# Values estimated by a neural network for known or invented materials (not calculations)

Task: estimate the ML-r2SCAN+U result for Sr3Cr9Cu4Te3O32 (P-1) (remark: without LO-TO splitting).
Answer: maximum zone-center phonon frequency (no LO-TO splitting) 854 1/cm

Task: estimate the ML-r2SCAN+U result for rhombohedral Sr7Fe(BO3)6 (R-3) (remark: without LO-TO splitting).
Answer: maximum zone-center phonon frequency (no LO-TO splitting) 1272 1/cm

Q: What does ML-r²SCAN give for AlHfTaO6 (P42nm) (remark: without LO-TO splitting)?
A: The maximum zone-center phonon frequency (no LO-TO splitting) is 853 1/cm.

Q: What does ML-r2SCAN+U give for K12Sr2V7F42 (C2) (remark: without LO-TO splitting)?
A: The maximum zone-center phonon frequency (no LO-TO splitting) is 669 1/cm.